A fitted model's guesses for real and hypothetical materials:

NaZr2(AsO4)3 (space group R-3c); ML-DFT-r2SCAN; predicted E$_{gap}$: 4.9 eV